Crystal & Functional & Remark & Density [g/cm³] \\
\hline
amorphous Mg–Al–Zr–O–N (32.2 at.% Mg, 12.5 at.% Al, 3.4 at.% Zr, 40.5 at.% O and 11.4 at.% N) & ML-r2SCAN+rVV10 & a learned potential made the glass & 3.16 \\